Machine-learning estimates for real and hypothetical materials

Calculations on Sc2(HAsO3)3 in P63/m with ML-r2SCAN yield a strongest infrared line of 1072 cm-1. With ML-r2SCAN, we obtain for LaBi₅O₉ in R3̄m a strongest infrared line of 222 cm-1. With ML-r2SCAN, we obtain for SrV2B2WO12 in Cm a strongest infrared line of 951 cm-1. Calculations on Ta2O5 in Pmmn with ML-r2SCAN yield a strongest infrared line of 532 cm-1. Calculations on Ca5MgIn4Se12 in Cmmm with ML-r2SCAN+rVV10 and r2SCAN yield a strongest infrared line of 164 cm-1. Calculations on NdGaO3 in Pnma with ML-r2SCAN yield a strongest infrared line of 287 cm-1. Calculations on Zn₂In₂Se₅ in P3̄m1 with ML-r2SCAN+rVV10 and r2SCAN yield a strongest infrared line of 163 cm-1. With ML-r2SCAN+rVV10 and r2SCAN, we obtain for C₄H₈Br₂GeO₂ in C2/c a strongest infrared line of 976 cm-1. With ML-r2SCAN, we obtain for KCuZnTe₂ in Pnma a strongest infrared line of 137 cm-1. Calculations on Rb6La2Hf3F24 in P21/m with ML-r2SCAN yield a strongest infrared line of 401 cm-1. With ML-r2SCAN, we obtain for RbGdBeAl₂F₁₂ in P1 a strongest infrared line of 768 cm-1. Calculations on Cs₂ZrO₃ in Cmcm with ML-r2SCAN yield a strongest infrared line of 444 cm-1. With ML-r2SCAN, we obtain for Ga₂HfO₅ in Cmcm a strongest infrared line of 425 cm-1. Calculations on Ba₁₄Mg₁₂VN₁₉ in I4/mmm with ML-r2SCAN yield a strongest infrared line of 416 cm-1. With ML-r2SCAN+U and HSE06, we obtain for MnScF7 in P21 a strongest infrared line of 562 cm-1. With ML-r2SCAN, we obtain for ZnSnO₃ in R3̄ a strongest infrared line of 432 cm-1. With ML-r2SCAN, we obtain for KRuIO₆ in P312 a strongest infrared line of 480 cm-1. Calculations on Rb₃Au₃P₂ in R3̄m with ML-r2SCAN+rVV10 and r2SCAN yield a strongest infrared line of 321 cm-1. Calculations on SbIn2Se4 in P4/nnc with ML-r2SCAN+rVV10 and r2SCAN yield a strongest infrared line of 129 cm-1. With ML-r2SCAN, we obtain for K₂GaTiSe₄ in I4̄ a strongest infrared line of 246 cm-1. With ML-r2SCAN+rVV10 and r2SCAN, we obtain for Ge₄CdSe₅ in R3m a strongest infrared line of 91 cm-1. With ML-r2SCAN, we obtain for HfNb(PO₄)₃ in C2 a strongest infrared line of 960 cm-1. With ML-r2SCAN, we obtain for GdIn3(BO3)4 in R32 a strongest infrared line of 1252 cm-1. Calculations on NbAsO₃ in R3̄ with ML-r2SCAN+rVV10 and r2SCAN yield a strongest infrared line of 534 cm-1. Calculations on NaGeN₂H in Pbcm with ML-r2SCAN yield a strongest infrared line of 862 cm-1. Calculations on Tm(SO3)F in P21/c with ML-r2SCAN yield a strongest infrared line of 991 cm-1. Calculations on AgAuF₅ in P1̄ with ML-r2SCAN and HSE06 yield a strongest infrared line of 535 cm-1. With ML-r2SCAN+U and HSE06, we obtain for Na3UF7 in Cm a strongest infrared line of 372 cm-1. Calculations on ordered Sr₁.₅Ca₁.₅SbP in Cmcm with ML-r2SCAN yield a strongest infrared line of 266 cm-1. Calculations on BaP₂O₆ in Cmcm with ML-r2SCAN yield a strongest infrared line of 992 cm-1. With ML-r2SCAN+rVV10 and r2SCAN, we obtain for NaDyGeS4 in P21 a strongest infrared line of 323 cm-1. With ML-r2SCAN and HSE06, we obtain for La₃ScAlGaNiS₁₀ in R3c a strongest infrared line of 231 cm-1.